Machine-learning estimates, not calculations

ML-predicted r²SCAN predicts that vacancy-assisted diffusion of substitutional tin on silicon sites in 3C-carborundum [F-43m, cubic] (doubly negative) has a migration barrier of 3.7 eV.